| formula | symmetry | case | method | remark | (1+/0) charge transition level above the VBM [eV] |
|---|---|---|---|---|---|
| Hf2N2S | Immm | Cl on S's site | ML-r2SCAN with HSE06 band edges | further charges may be stable | 2.79 |
| BaPb2O3 | P-3 | Ba vacancy | ML-r2SCAN with HSE06 band edges | further charges may be stable | 0.38 |
| tetragonal ordered Hg₀.₅Cd₀.₂₅Zn₀.₂₅S | I4̄2m | La atom occupying a Hg lattice site (La_{Hg}) | ML-r2SCAN with HSE06 band edges | further charges may be stable | 1.36 |
| Ti(SO3)2 | P21/c | O vacancy | ML-DD-RSH-CAM | further charges may be stable | 3.40 |
| AgMgVO4 | Pnma | Mo on V's site | ML-r2SCAN with HSE06 band edges | further charges may be stable | 2.98 |
| triclinic FeSi₄As₄ | P1 | S atom occupying an As lattice site (S_{As}) | ML-HSE | further charges may be stable | 1.69 |
| tetragonal MgGeAs₂ | I4̄2d | Se atom occupying an As lattice site (Se_{As}) | ML-r2SCAN+rVV10 with HSE06 band edges | further charges may be stable | 1.06 |
| monoclinic La₄N₂Se₃ | C2/c | Cl atom occupying a Se lattice site (Cl_{Se}) | ML-HSE | further charges may be stable | 2.41 |
| triclinic Pb₂Ti₃Th₂O₁₂ | P1̄ | Pb vacancy (V_{Pb}) | ML-r2SCAN+rVV10 with HSE06 band edges | further charges may be stable | 0.60 |
| orthorhombic V₃GaBa₂O₁₁ | Pmn2₁ | interstitial Cu atom (Cuᵢ) | ML-HSE | further charges may be stable | 3.45 |
| orthorhombic TlCs₃SiSb₂P | Ibam | Tl vacancy (V_{Tl}) | ML-HSE | further charges may be stable | 0.37 |
| cubic ordered Cd₀.₂₅Mg₀.₇₅O | P2₁3 | Cd vacancy (V_{Cd}) | ML-r2SCAN with HSE06 band edges | further charges may be stable | 0.91 |
| Hg2ZnSe3 | Imm2 | interstitial Se | ML-HSE | further charges may be stable | 0.26 |
| orthorhombic VMgCuO₄ | Cmcm | Nb atom occupying a vanadium lattice site (Nb_{V}) | ML-HSE | further charges may be stable | 0.42 |
| HfS2 | P-3m1 | interstitial Hf | ML-HSE | further charges may be stable | 1.83 |
| KBeAs | P-6m2 | Be vacancy | ML-r2SCAN with HSE06 band edges | further charges may be stable | 0.17 |
| monoclinic ZrO₂ | P2₁/c | N atom occupying an O lattice site (N_{O}) | ML-r2SCAN with HSE06 band edges | further charges may be stable | 1.75 |
| SnNbF7 | Pa-3 | F vacancy | ML-HSE | further charges may be stable | 3.25 |
| trigonal Sr₂BaO₃ | P3̄m1 | La atom occupying a Sr lattice site (La_{Sr}) | ML-HSE | further charges may be stable | 4.17 |
| tetragonal ordered CdTe₀.₅Se₀.₅ | P4̄m2 | vanadium atom occupying a Cd lattice site | ML-HSE | further charges may be stable | 0.81 |
| monoclinic Bi₂Te₄O₁₁ | C2/c | Zr atom occupying a Bi lattice site (Zr_{Bi}) | ML-r2SCAN with HSE06 band edges | further charges may be stable | 3.03 |
| orthorhombic BeCaS₂ | Pna2₁ | S antisite on the Ca site (S_{Ca}) | ML-HSE | further charges may be stable | 0.89 |
| monoclinic IrCa₂SrO₆ | P2₁/c | Cr atom occupying a Ca lattice site (Cr_{Ca}) | ML-r2SCAN with HSE06 band edges | further charges may be stable | 1.78 |
| Bi2O2(SO4) | C2/c | Cl on O's site | ML-r2SCAN with HSE06 band edges | further charges may be stable | 3.45 |
| monoclinic LaSr₇P₄N₁₂ | P2/m | N vacancy (V_{N}) | ML-r2SCAN with HSE06 band edges | further charges may be stable | 1.24 |
| Ca3Al2As4 | C2/c | Si on Al's site | ML-DD-RSH-CAM | further charges may be stable | 1.51 |
| cubic NbAg₃S₄ | P4̄3m | N atom occupying a S lattice site (N_{S}) | ML-r2SCAN+rVV10 with HSE06 band edges | further charges may be stable | 0.16 |
| tetragonal Cu₃PSe₄ | I4̄2m | Mg atom occupying a Cu lattice site (Mg_{Cu}) | ML-HSE | further charges may be stable | 0.93 |
| triclinic SnCd₂Al₈As₁₀Se₄S₂ | P1̄ | Al antisite on the Cd site (Al_{Cd}) | ML-HSE | further charges may be stable | 1.50 |
| hexagonal MoW₂Se₆ | P6̄m2 | F atom occupying a Se lattice site (F_{Se}) | ML-HSE | further charges may be stable | 0.63 |
| rhombohedral LaKTe₂ | R3̄m | Zr atom occupying a La lattice site (Zr_{La}) | ML-HSE | further charges may be stable | 1.64 |
| tetragonal Mg₃BN₃ | P4/mmm | Fe atom occupying a Mg lattice site (Fe_{Mg}) | ML-r2SCAN with HSE06 band edges | further charges may be stable | 0.80 |